Neural-network predictions for known or invented materials:

S15H10ClBrO in P-1 by ML-r2SCAN+rVV10 shifted to the HSE06 gap => birefringence at 589 nm 0.34
La4Cu15B8Sb6O42 in R3 by ML-DFT-r2SCAN => F_vib(1000 K) -218 meV atom⁻¹
WSi2(001) with an Ir(111) overlayer by ML-r2SCAN+rVV10 => equilibrium interface separation deq 1.88 angstrom
Hg(AsF6)H in C2 by ML-DFT-r2SCAN => predicted band gap including spin-orbit coupling 3.37 eV
Ag4HgGe2O7 in Cc by ML-DFT-r2SCAN => maximum shear piezoelectric coefficient d 35 pC/N
Sc2Si9B36Te in Cm, (20-1) surface, from the bulk band edges by ML-DFT-HSE06 => electron affinity χ 3.95 eV
Fm-3m Xe(100) on Pnma CsPbBr3(010) by ML-r2SCAN+rVV10 with HSE06 band edges => conduction band step from CsPbBr3 to Xe 2.88 eV
Ag24AuP7Se32 in P1 by ML-r2SCAN+rVV10 => Young's modulus of elasticity 30.2 GPa
ZnSnF6 in R-3, T = 300 K by ML-DFT-r2SCAN => phonon frequency at which cumulative κ_lat reaches 90% of the total 155 1/cm
Sr4Mn8Sb2Rh4S21 in P1 by ML-r2SCAN+rVV10 => predicted minimum direct band gap 0.68 eV
ScMg3Sn2 in C2/m by ML-DFT-r2SCAN => spectral width of the indefinite-permittivity range 0.000 eV
Ba2Ca3I10 in C2/m, point defect Ba(Ca), in the growth limit that most favours this defect by ML-r2SCAN with HSE06 band edges (remark: further charges may be stable) => defect formation energy of the +1 charge state for EF at the valence band edge 0.09 eV